# A fitted model's guesses for possibly hypothetical materials

Calculations on orthorhombic W₂ScN₅ in Cmcm with ML-DFT-HSE06 yield a formation energy from the elements of -0.63 eV/atom.
With ML-r²SCAN+rVV10, we obtain for P63/mcm Ta5N6(0001) on Fd-3m Si(100), fit 2 (remark: this method failed a lab check) a work of interfacial separation of 2.46 J m⁻².
With ML-r²SCAN+rVV10 with HSE06 band edges, we obtain for nickel(111) bonded to lanthanum scandate (001) a Schottky barrier Φn of 2.46 eV.
Calculations on SrIn2HgH2Se4 in P-3m1 with ML-DFT-r2SCAN yield an elastic shear modulus of 10.5 GPa.
With ML-r²SCAN+rVV10, we obtain for Os(0001) on BaF2(110) (fluorite structure) (remark: this method failed a lab check) a work of separation (WoS) of 0.46 J m⁻².
With ML-r²SCAN+rVV10, we obtain for cobalt(101̄0)/single-layer phosphorene an unrelaxed interfacial cleavage energy of 3.82 J m⁻².
With ML-DFT-r2SCAN, we obtain for the (0001) surface plane of rhombohedral CsKS₂ in R3̄m a γ_surf of 0.21 J m⁻².
Calculations on glassy germanium-arsenic-selenium (10 at.% Ge, 32 at.% As and 58 at.% Se) with an ML model of a learned potential yield a mass density of 4.14 g/cm³.
With ML-r²SCAN+rVV10 with HSE06 band edges, we obtain for Au(111) on TiO2-ended BaTiO3(001) (cubic perovskite structure) a Schottky barrier Φn of 0.54 eV.
Calculations on tetragonal La₃MgAl₃Ni₂GePd₄ in P4̄m2 with ML-DFT-r2SCAN yield a formation energy from the elements of -0.74 eV/atom.
With ML-r²SCAN with HSE06's shift, we obtain for glassy Si/Nb-doped Ta₂O₅ (10 cation % Si and 8 cation % Nb) (remark: a learned potential made the glass; this method failed a lab check) a predicted Tauc gap of 4.61 eV.
Calculations on Cr_Ga in tetragonal Ga₂SiSe in I4̄2d with ML-DD-RSH-CAM (remark: further charges may be stable) yield an acceptor ionization energy (0/-) of 0.99 eV.
With ML-r²SCAN+rVV10 with HSE06 band edges, we obtain for Cu₂HgGeS₄(110) on titanium dioxide (100) [P4₂/mnm], coincidence cell 3 a band offset VBM(Cu₂HgGeS₄) − VBM(TiO₂) of 2.30 eV.
Calculations on the (110) surface plane of triclinic Sn₂CuZrSO₆ in P1 with ML-RPBE yield an adsorption energy of atomic carbon at the GGA-RPBE level of 3.77 eV.
With ML-DFT-r2SCAN, we obtain for tetragonal BiGaNi₂Zr₂ in I4̄2d a predicted energy band gap of 0.63 eV.
With ML-r²SCAN+rVV10, we obtain for the (022̄1) surface plane of rhombohedral Cr₂Hg₃Se₃S₃ in R3 a γ_surf of 0.50 J m⁻².
Calculations on PtSn₄ on a germanium(111) substrate with ML-DFT-r2SCAN yield a specific interfacial energy of 0.55 J m⁻².
With ML-DFT-HSE06, we obtain for monoclinic Y₂La₂S₃ in C2/m a predicted energy band gap of 0.00 eV.
Calculations on orthorhombic GeAs₂Pd₂₄Pt₆ in Pnnm with ML-DFT-r2SCAN yield an intraband plasma frequency of 3.11 eV.
With ML-r²SCAN+rVV10 with HSE06 band edges, we obtain for Cd(0001) on YVO4(110) (zircon structure) a Schottky barrier Φn of 0.27 eV.
Calculations on amorphous MgSiO3 on GaN with ML-r²SCAN with hybrid band edges (remark: a learned potential made the glass; this method failed a lab check) yield a conduction band offset (MgSiO₃ minus GaN) of 3.03 eV.
Calculations on Sn_As in monoclinic Sr₃Ba₂As₄ in P2₁/c (in the growth that favours it most) with ML-r²SCAN+rVV10 with HSE06 band edges (remark: further charges may be stable) yield a formation energy with the Fermi level at midgap of 0.63 eV.
Calculations on the (001) surface plane of monoclinic VCaO₃F in C2/m (from the bulk band edges) with ML-DFT-HSE06 yield an ionization energy of 8.38 eV.
Calculations on cubic Pt₃Mg₂O₈ in P4₃32 with ML-r²SCAN, quasi-harmonic to first order yield a r2SCAN-calculated average linear thermal expansivity at T = 300 K of 4.2 ppm/K.
With ML-r²SCAN+rVV10, we obtain for Ru(0001) on Ti-ended Ti5Si3(10−11) (Mn5Si3 structure) (remark: this method failed a lab check) a work of separation (WoS) of 4.70 J m⁻².
Calculations on Nb6PSeS6 in Pm with ML-DFT-r2SCAN yield a predicted energy band gap of 0.00 eV.
Calculations on Sc3Ru on amorphous HfO2 with ML-DFT-r2SCAN (remark: a learned potential made the glass) yield a work of separation with slabs frozen at the interface geometry of 3.73 J m⁻².
With ML-DFT-r2SCAN, we obtain for orthorhombic CaLa₂S₄ (calcium lanthanum sulfide) in Pnma a CBM effective mass of 0.71 m_e.
With ML-DFT-r2SCAN, we obtain for the (101̄1) surface plane of hexagonal Nb₄Zr₉O₃ in P6₃/mmc an E_vac − EF of 3.51 eV.
With ML-r²SCAN+rVV10, we obtain for triclinic C₇H₃Br₂NO in P1̄ an effective hole mass of 4.6 m_e.
With an ML model of the study of a defect (r²SCAN, against HSE06's band edges), we obtain for Hᵢ in hexagonal AlNiSm₃S₇ in P6₃ (remark: further charges may be stable) a formation energy of the defect with the Fermi level at mid-gap, under growth conditions that favour it of 1.52 eV.
Calculations on a-SiO₂/a-HfO₂ (oxide layer: 50% Gd + 50% V) with ML-DFT-r2SCAN (remark: a learned potential made the glass; this method failed a lab check; the HfO2 is largely crystalline) yield a ΔVth of -0.259 V.